tetragonal ZnCu2SiS4 (No. 121), nitrogen at the sulfur position by ML-HSE06 (remark: further charges may be stable) -> (0/−) defect level above the top of the valence band 0.68 eV
NaGaS2 (Pna21), S vacancy by ML-HSE06 (remark: further charges may be stable) -> (0/−) defect level above the top of the valence band 3.30 eV
chalcopyrite BeGeN2, zinc at the germanium position by ML-r²SCAN with HSE06 band edges (remark: further charges may be stable) -> (0/−) defect level above the top of the valence band 1.09 eV
cubic AlIn7P8 (No. 216), carbon at the phosphorus position by ML-HSE06 (remark: further charges may be stable) -> (0/−) defect level above the top of the valence band 0.05 eV
hexagonal Ge (No. 194), boron substitutional by ML-r²SCAN with HSE06 band edges (remark: further charges may be stable) -> (0/−) defect level above the top of the valence band 0.02 eV
triclinic RuP4 (No. 2), rhodium at the phosphorus position by ML-r²SCAN with HSE06 band edges (remark: further charges may be stable) -> (0/−) defect level above the top of the valence band 1.09 eV
TlNdSe2 (R-3m), Tl on Nd's site by ML-r²SCAN+rVV10 with HSE06 band edges (remark: further charges may be stable; 4f levels left out) -> (0/−) defect level above the top of the valence band 0.08 eV
yavapaiite-type BaHfP2O8, yttrium at the hafnium position by ML-DD-RSH-CAM (remark: further charges may be stable) -> (0/−) defect level above the top of the valence band 2.62 eV